Surrogate-model predictions

* Fm-3m Au(110) on R-3c InF3(10-14): ML-r2SCAN+rVV10 (remark: this method failed a lab check: work of separation) work of separation (WoS) 0.78 J/m2
* cubic Sc3InN(100) on top of hexagonal MoC(10-10): ML-r2SCAN+rVV10 work of separation (WoS) 4.04 J/m2
* fluorite CaF2(111) on top of rhombohedral CdCl2(0001): ML-r2SCAN+rVV10 work of separation (WoS) 0.28 J/m2
* NiAl(110)/orthorhombic perovskite-type CaSnO3(001): ML-r2SCAN+rVV10 (remark: this method failed a lab check: a work of adhesion's change between two substrates) interfacial cleavage energy 2.01 J/m2
* Pbcn V2C(110) on P63/mmc La(0001): ML-r2SCAN+rVV10 work of separation (WoS) 2.84 J/m2
* cubic GaP(111)B on top of cubic CdF2(111): ML-r2SCAN+rVV10 work of separation (WoS) 0.85 J/m2
* tetragonal MoO2(101) on top of tetragonal TiAl3(112): ML-r2SCAN+rVV10 work of separation (WoS) 2.79 J/m2
* rhombohedral NaErS2(10-14) on top of rhombohedral Sr2NBr(10-11): ML-r2SCAN+rVV10 work of separation (WoS) 0.6 J/m2
* I4/mcm Ir3Si(001) on P4/mbm RbAlF4(001): ML-r2SCAN+rVV10 (remark: this method failed a lab check: work of separation) work of separation (WoS) 0.3 J/m2
* P-3m1 Sc2C(0001) on Fd-3m Ge(100): ML-r2SCAN+rVV10 (remark: this method failed a lab check: work of separation) work of separation (WoS) 2.84 J/m2
* monoclinic ZrTe3(001) on top of rhombohedral NaLuS2(10-14): ML-r2SCAN+rVV10 (remark: this method failed a lab check: work of separation) work of separation (WoS) 0.4 J/m2
* hexagonal Zr(0001) on top of orthorhombic Cr3C2(101): ML-r2SCAN+rVV10 work of separation (WoS) 4.83 J/m2
* pyrochlore Bi2Ru2O7(100) on top of fcc Ag(110): ML-r2SCAN+rVV10 work of separation (WoS) 1.39 J/m2
* CsCl-type PrCd(111) on top of cubic ThN(111): ML-r2SCAN+rVV10 work of separation (WoS) 2 J/m2
* hexagonal HfB2(0001) on top of rhombohedral NaTmS2(10-14): ML-r2SCAN+rVV10 (remark: this method failed a lab check: work of separation) work of separation (WoS) 2.16 J/m2
* orthorhombic CrB(111) on top of fcc Pb(100): ML-r2SCAN+rVV10 work of separation (WoS) 1.72 J/m2
* P42/mnm RuO2(110) on P-3m1 Ag2F(01-11): ML-r2SCAN+rVV10 work of separation (WoS) 1.79 J/m2
* L12 HfIr3(110) on top of rhombohedral Sr2NI(0001): ML-r2SCAN+rVV10 (remark: this method failed a lab check: work of separation) work of separation (WoS) 0.68 J/m2
* anti-ThCr2Si2-type Gd2BiO2(001) on top of fcc Al(100): ML-r2SCAN+rVV10 work of separation (WoS) 2.23 J/m2
* R-3m CuCrO2(1-102) on Fm-3m BaSe(100): ML-r2SCAN+rVV10 work of separation (WoS) 0.66 J/m2
* antifluorite Mg2Si(110) on top of trigonal SnS2(0001): ML-r2SCAN+rVV10 work of separation (WoS) 0.98 J/m2
* hexagonal Hf3Al3C5(0001) on top of fcc Pt(110): ML-r2SCAN+rVV10 work of separation (WoS) 4.86 J/m2
* fcc Cu(111) on top of tetragonal ScPO4(100): ML-r2SCAN+rVV10 (remark: this method failed a lab check: work of separation) work of separation (WoS) 0.64 J/m2
* P63/mmc Sr(0001) on Pnma ZrGe(010): ML-r2SCAN+rVV10 work of separation (WoS) 1.64 J/m2